Machine-learning estimates, not calculations

Compound, Symmetry, System, Functional, Remark, +5/+4 level below the conduction band minimum [eV]
HfZrO4, Pc, "Ta on the Hf sublattice and Fe at an interstitial site side by side, an ordered alloy", surrogate HSE06, shallow levels aren't counted, 4.66